Ga₀.₁₈₇₅In₀.₈₁₂₅As/In₀.₃₇₅Al₀.₆₂₅As₀.₆₈₇₅Sb₀.₃₁₂₅ heterojunction, pseudomorphic on AlAs₀.₇₅Sb₀.₂₅(001) by ML-HSE06 + spin-orbit coupling (remark: this method failed a lab check) => VBM of the first layer relative to the second layer -0.06 eV
C₁₆H₁₂BrFeN₂O₃S (space group #2) by ML-DFT-HSE06 => predicted E_gap 2.84 eV
Ag₂MgHfTeSe₃ (space group #8), point defect V(Te), growth conditions most conducive to defect formation by ML-r²SCAN+rVV10 with HSE06 band edges (remark: further charges may be stable) => formation energy (EF = Eg/2) 2.31 eV
Zr₃Ba gate on a-HfSiO₄ by ML-DFT-r2SCAN (remark: a learned potential made the glass; this method failed a lab check) => effective metal work function 3.61 eV
Nd2BTe3 (space group Cmce), (021) surface by ML-DFT-r2SCAN => WF 4.05 eV
Mo₂N(001) (anti-anatase type) covered by Al(111) by ML-r²SCAN+rVV10 (remark: this method failed a lab check) => work of separation W_sep 2.82 J/m^2
ScPt3 on SiGe(001) by ML-DFT-r2SCAN => interfacial energy γ -0.04 J/m^2
P63mc ZnS(10-10) [4H polytype] on C2/c SrSiO3(11-1) by ML-r²SCAN+rVV10 with HSE06 band edges => VBM of the film relative to the substrate 2.19 eV